Surrogate-model predictions

| Compound | Symmetry | System | Theory | Migration barrier [eV] |
|---|---|---|---|---|
| SiC | F-43m | W migration by the interstitial mechanism, 3C, charge +3 | ML-estimated DFT-r2SCAN | 2.2 |
| cubic CdTe | F-43m, No. 216 | Co_i diffusion, zinc-blende, q = +2 | ML-estimated DFT-r2SCAN | 0.44 |
| cubic ZnTe | F-43m, No. 216 | H_i diffusion, zinc-blende, q = +1 | ML-estimated DFT-r2SCAN | 0.53 |
| monoclinic Al2O3 | C2/m, No. 12 | Sb_i diffusion, θ-phase, q = +1 | surrogate DFT-HSE06 | 0.51 |
| cubic Cu2O | Pn-3m, No. 224 | Pd_i diffusion, cuprite, q = 0 | surrogate DFT-HSE06 | 0.56 |
| hexagonal ZnO | P63mc, No. 186 | S_i diffusion, wurtzite, q = +4 | surrogate DFT-r2SCAN | 1.59 |
| cubic Sc2O3 | Ia-3, No. 206 | Cu_i diffusion, bixbyite, q = +1 | surrogate DFT-HSE06 | 0.7 |
| orthorhombic TiSi2 | Fddd, No. 70 | migration of the Cl_Si–V_Si pair, C54 | estimated DFT-r2SCAN | 1.1 |
| monoclinic Ga2O3 | C2/m, No. 12 | Fe_i diffusion, β-phase, q = 0 | ML-predicted DFT-r2SCAN | 0.13 |
| cubic InP | F-43m, No. 216 | Nb_i diffusion, zinc-blende, q = +3 | surrogate DFT-r2SCAN | 1.64 |
| monoclinic ZrO2 | P21/c, No. 14 | Se_i diffusion, monoclinic, q = 0 | ML-estimated DFT-r2SCAN | 2.14 |
| GeO2 | P42/mnm | H migration by the interstitial mechanism, rutile, charge -1 | surrogate DFT-HSE06 | 0.79 |